These calculated values have been blurred a little, so none is exact

According to approximate r2SCAN, Fᵢ diffusion in anatase TiO₂ (q=-1) has a barrier to long-range migration in three dimensions of 0.44 eV. According to approximate r2SCAN, Ti migration by the vacancy mechanism in InP (space group F-43m) (zinc-blende, on In's site, paired with a vacancy of In, charge -2) has a barrier to long-range migration in three dimensions of 1.77 eV. At the approximate HSE06 level, the S-Ti pair (S_O–Ti_Hf) in monoclinic HfO₂ (space group No. 14) shows a trap level Et − Ev (+2/0) of 2.08 eV. At the approximate HSE06 level, the S-vacancy pair (S_As–V_Ga) in CuAu-I ordered InGaAs₂ (long-range-ordered alloy) (remark: S_As–v_Ga(0) may not be converged) shows a trap level Et − Ev (0/−1) of -0.22 eV. At the approximate HSE06 level, the Hf-vacancy pair (Hf_In–V_In) in bixbyite In₂O₃ (space group No. 206) (remark: Hf_In–v_In(+2) can rearrange into a lower defect; the host may rearrange around Hf_In–v_In(+2); v_In(+2) can rearrange into a lower defect; the host may rearrange around v_In(+2)) shows an E_bind (positive = bound) for Fermi level at the host's own trapped hole's level of -0.34 eV. At the approximate HSE06 level, the N-vacancy pair (N_O–V_O) in wurtzite ZnO (space group No. 186) shows a trap level Et − Ev (+1/−1) of 2.82 eV. According to approximate HSE06, the C-C pair (C_Si–C_Si) in Si-I has an E_bind (positive = bound) for EF at midgap of -1.54 eV. At the approximate r2SCAN level, Gaᵢ diffusion in α-quartz GeO₂ (q=+1) (remark: The lowest form's or the saddle's largest moves, in the smaller cell and then in HSE06, add up to over 0.8 Å, so HSE06's value is less sure) shows a migration barrier along [0 0 1] of 1.01 eV. At the approximate HSE06 level, Ga on Si's site next to Hf on Si's site in α-quartz SiO2 (space group P3221) (remark: Ga_Si–Hf_Si(0) has rearranged away from the named sites; Ga_Si–Hf_Si(-1) is lower with its parts further apart) shows a trap depth Ec − Et (0/−1) of 5.95 eV. At the approximate HSE06 level, the P-Si pair (P_Si–Si_N) in β-Si₃N₄ (space group No. 176) (remark: P_Si–Si_N(+2) can rearrange into a lower defect; the host may rearrange around P_Si–Si_N(+2); P_Si–Si_N(0) can rearrange into a lower defect; P_Si–Si_N can rearrange into a lower defect) shows a trap level Et − Ev (+2/0) of 1.78 eV. At the approximate HSE06 level, the Hf-Zn pair (Hf_In–Zn_Ga) in InGaZnO₄ (space group No. 10) (long-range-ordered alloy) shows an E_bind (positive = bound) for Hf_In⁺¹ + Zn_Ga⁰ -> (Hf_In-Zn_Ga)⁺¹ of 0.07 eV. According to approximate HSE06, Y on Al's site next to Y on Al's site in alpha-Al2O3 (space group R-3c) has an E_bind (positive = bound) for Y_Al⁰ + Y_Al⁰ -> (Y_Al-Y_Al)⁰ of -0.01 eV. According to approximate HSE06, Crᵢ diffusion in 4H-SiC (q=0) (remark: At the highest saddle the closed shell isn't the lowest electronic state; If the spin changes on the way, to 2 unpaired electrons, the barrier in r2SCAN in the smaller cell could be as low as 3.01 eV; If the spin changes on the way, to 4 unpaired electrons, the barrier in r2SCAN could be as low as 2.60 eV; If the spin changes on the way, to 4 unpaired electrons, the barrier in HSE06 could be as low as 2.50 eV) has a migration barrier in the (0 0 1) plane of 3.46 eV. According to approximate HSE06, Mg on B's site next to N on B's site in h-BN (space group P63/mmc) has a trap level Et − Ev (+1/0) of 2.01 eV. At the approximate HSE06 level, the Ge-Li pair (Ge_Ga–Li_Ga) in wurtzite GaN shows an E_bind (positive = bound) for Ge_Ga⁺¹ + Li_Ga⁻¹ -> (Ge_Ga-Li_Ga)⁰ of 0.86 eV. At the approximate HSE06 level, the vacancy-vacancy pair (V_Ge–V_Ge) in zinc-blende SiGe (long-range-ordered alloy) (remark: v_Ge–v_Ge(0) can rearrange into a lower defect; v_Ge(0) can rearrange into a lower defect) shows an E_bind (positive = bound) for V_Ge⁰ + V_Ge⁰ -> (V_Ge-V_Ge)⁰ of 1.53 eV. At the approximate r2SCAN level, diffusion of the N_C-V_C complex in diamond-cubic C (q=-1, unpaired electrons: 2) (remark: If the spin changes on the way, to 0 unpaired electrons, the barrier in r2SCAN could be as low as 5.76 eV; If the spin changes on the way, to 0 unpaired electrons, the barrier in HSE06 could be as low as 6.05 eV, or lower if opposite spins part) shows a barrier to long-range migration in three dimensions of 6.32 eV. At the approximate HSE06 level, the Cl-N pair (Cl_Te–N_Te) in ZnTe (space group No. 216) shows an E_bind (positive = bound) for EF at the VBM of 0.42 eV. At the approximate HSE06 level, the Al-F pair (Al_Ga–F_O) in β-Ga₂O₃ (space group No. 12) shows an E_bind (positive = bound) for Al_Ga⁰ + F_O⁺¹ -> (Al_Ga-F_O)⁺¹ of 0.14 eV. According to approximate HSE06, S migration by the interstitial mechanism in HfSiO4 (space group I41/amd) (zircon-type, charge -2) (remark: In r2SCAN a form with the displaced host atom further from the guest, or the host further rearranged, lies up to 0.7 eV below the lowest compact form) has a migration barrier along [0 0 1] of 0.68 eV. According to approximate r2SCAN, Ge migration by the interstitial mechanism in Cu2O (space group Pn-3m) (cuprite, charge 0) (remark: The lowest form's or the saddle's largest moves, in the smaller cell and then in HSE06, add up to over 0.8 Å, so HSE06's value is less sure) has a barrier to long-range migration in three dimensions of 0.57 eV. According to approximate HSE06, the Cl-vacancy pair (Cl_O–V_O) in monoclinic ZrO₂ (remark: Cl_O–v_O(+5) may not be converged; the host may rearrange around Cl_O(+3)) has an E_bind (positive = bound) for Fermi level at the host's own trapped hole's level of -0.54 eV. At the approximate HSE06 level, the F-vacancy pair (F_O–V_Zr) in HfZrO₄ (space group No. 7) (long-range-ordered alloy) (remark: the host may rearrange around F_O–v_Zr(0); F_O–v_Zr can rearrange into a lower defect) shows a trap level Et − Ev (0/−1) of 1.92 eV. At the approximate HSE06 level, the Cl-Se pair (Cl_S–Se_S) in 2H-MoS₂ (space group No. 194) (remark: Cl_S–Se_S(0) has its parts in two layers) shows an E_bind (positive = bound) for neutral defects of -0.1 eV.